Surrogate-model predictions:

In4SbP3 (P-43m), at 300 K / ML-r2SCAN+rVV10 / frequency below which phonons contribute 90% of κL: 78 cm⁻¹
Ca2 O6 Sr1 W1 (No. 146), at 300 kelvin / ML-r2SCAN / frequency below which phonons contribute 90% of κL: 129 cm⁻¹
Ba1 In2 Se5 Sr1 (No. 14), at 300 kelvin / ML-r2SCAN / frequency below which phonons contribute 90% of κL: 87 cm⁻¹
Cl13 Hf2 Rb5 (No. 12), at 300 kelvin / ML-r2SCAN / frequency below which phonons contribute 90% of κL: 86 cm⁻¹
F13 K5 Zr2 (No. 12), at 300 kelvin / ML-r2SCAN / frequency below which phonons contribute 90% of κL: 212 cm⁻¹
O6 Sr3 W1 (No. 148), at 300 kelvin / ML-r2SCAN / frequency below which phonons contribute 90% of κL: 111 cm⁻¹
Cr1 O7 Se1 Zr1 (No. 2), at 300 kelvin / ML-r2SCAN+U / frequency below which phonons contribute 90% of κL: 330 cm⁻¹
Br1 H1 Ra1 (No. 129), at 300 kelvin / ML-r2SCAN+rVV10 / frequency below which phonons contribute 90% of κL: 80 cm⁻¹
La3MnSe5S (P21/m), at 300 K / ML-r2SCAN / frequency below which phonons contribute 90% of κL: 133 cm⁻¹
Zn2(FeS3)(SH) (P21), at 300 K / ML-r2SCAN / frequency below which phonons contribute 90% of κL: 74 cm⁻¹
Ba1 O8 P2 Pb1 (No. 12), at 300 kelvin / ML-r2SCAN / frequency below which phonons contribute 90% of κL: 294 cm⁻¹
Lu2 O5 Pd2 (No. 84), at 300 kelvin / ML-r2SCAN / frequency below which phonons contribute 90% of κL: 189 cm⁻¹
chlorosodalite (Na4Al3Si3O12Cl), at 300 kelvin / ML-r2SCAN / frequency below which phonons contribute 90% of κL: 154 cm⁻¹
Sr2Be2AsPO (Cm), at 300 K / ML-r2SCAN / frequency below which phonons contribute 90% of κL: 192 cm⁻¹
Ca3 O5 Si1 (No. 186), at 300 kelvin / ML-r2SCAN / frequency below which phonons contribute 90% of κL: 231 cm⁻¹
O6 Sn1 Sr1 Ti2 (No. 225), at 300 kelvin / ML-r2SCAN / frequency below which phonons contribute 90% of κL: 382 cm⁻¹
C1 I3 N2 Sc1 Sr2 (No. 227), at 300 kelvin / ML-r2SCAN / frequency below which phonons contribute 90% of κL: 147 cm⁻¹
Bi1 Mn1 O5 V1 (No. 2), at 300 kelvin / ML-r2SCAN+U / frequency below which phonons contribute 90% of κL: 155 cm⁻¹
Cs1 H1 O10 P3 V1 (No. 15), at 300 kelvin / ML-r2SCAN+U / frequency below which phonons contribute 90% of κL: 370 cm⁻¹
K1 Rb1 S1 (No. 62), at 300 kelvin / ML-r2SCAN+rVV10 / frequency below which phonons contribute 90% of κL: 101 cm⁻¹
clinokurchatovite CaMgB2O5, at 300 kelvin / ML-r2SCAN / frequency below which phonons contribute 90% of κL: 242 cm⁻¹
Ba2 Ni1 O8 P2 (No. 2), at 300 kelvin / ML-r2SCAN+U / frequency below which phonons contribute 90% of κL: 137 cm⁻¹
Cu1 Dy3 In4 P1 Se13 (No. 9), at 300 kelvin / ML-r2SCAN / frequency below which phonons contribute 90% of κL: 69 cm⁻¹
Ni3CoF8 (C222), at 300 K / ML-r2SCAN+U / frequency below which phonons contribute 90% of κL: 160 cm⁻¹